According to an ML model of a learned potential, a-As63Se37 (at.%) has a density ρ of 4.3 g/cm³. At the ML model of a learned potential level, a-Ga16Si26As17S41 (at.%) shows a density ρ of 3.0 g/cm³. According to an ML model of a learned potential, a-La0.65Si0.35O1.53N0.1 has a density ρ of 5.2 g/cm³. At the ML model of a learned potential level, a-Ga12Ge7S81 (at.%) shows a density ρ of 2.4 g/cm³. At the ML model of a learned potential level, a-Ge13Se50S37 (at.%) shows a density ρ of 3.3 g/cm³. At the ML model of a learned potential level, amorphous Ga37Al33Y30 oxynitride with 18% N shows a density ρ of 4.2 g/cm³. According to an ML model of a learned potential, a-(SiO2)0.701(La2O3)0.143(Ta2O5)0.136(Sc2O3)0.019 has a density ρ of 4.4 g/cm³. According to an ML model of a learned potential, amorphous Si90Ti5Al5 oxide has a density ρ of 2.2 g/cm³. According to an ML model of a learned potential, a-Al2O3–Y2O3 (74 mol% Al2O3, 26 mol% Y2O3) has a density ρ of 3.6 g/cm³. According to an ML model of a learned potential, a-(SrO)0.598(SiO2)0.371(Al2O3)0.031 has a density ρ of 3.8 g/cm³. According to an ML model of a learned potential, a-Si0.68Ta0.22Y0.1O1.37N0.46 has a density ρ of 4.0 g/cm³. At the ML model of a learned potential level, a-(MgO)0.889(Ga2O3)0.111 shows a density ρ of 3.3 g/cm³. At the ML model of a learned potential level, a-Ge22Si29Te49 (at.%) shows a density ρ of 4.5 g/cm³. According to an ML model of a learned potential, amorphous As69Sr31 oxynitride with 39% N has a density ρ of 4.2 g/cm³. At the ML model of a learned potential level, a-Ga13Sb22Se65 (at.%) shows a density ρ of 5.0 g/cm³. At the ML model of a learned potential level, a-(SiO2)0.844(Y2O3)0.104(Sc2O3)0.052 shows a density ρ of 2.8 g/cm³. According to an ML model of a learned potential, a-As22Te68S10 (at.%) has a density ρ of 5.3 g/cm³. According to an ML model of a learned potential, a-Ge16Sb20S64 (at.%) has a density ρ of 3.3 g/cm³. At the ML model of a learned potential level, a-As23Sb15Se62 (at.%) shows a density ρ of 4.6 g/cm³. At the ML model of a learned potential level, a-(SiO2)0.542(MgO)0.328(Al2O3)0.13 shows a density ρ of 2.5 g/cm³. At the ML model of a learned potential level, a-Ga7Se93 (at.%) shows a density ρ of 4.1 g/cm³. At the ML model of a learned potential level, a-(SiO2)0.82(MgO)0.18 shows a density ρ of 2.3 g/cm³. At the ML model of a learned potential level, a-Sb25Te56S19 (at.%) shows a density ρ of 5.5 g/cm³. According to an ML model of a learned potential, a-Ge35Sb18Te36Se11 (at.%) has a density ρ of 5.5 g/cm³.